Learned estimates of DFT results for materials that may not exist (not simulated directly):

Crystal & Space group & Functional & Result \\
\hline
RaLa2O4 & Pnma & ML-r2SCAN, quasi-harmonic to first order & α_V/3 at 300 K (r2SCAN) 11.8 ppm/K \\
Ti2HgO4 & I41/a & ML-r2SCAN & mean linear CTE at 300 K 8.2 ppm/K \\
Al5Ge3 & I4/mcm & ML-r2SCAN & mean linear CTE at 300 K 18.9 ppm/K \\
Pt2CdGeSe4 & I-42m & ML-r2SCAN & mean linear CTE at 300 K 7.2 ppm/K \\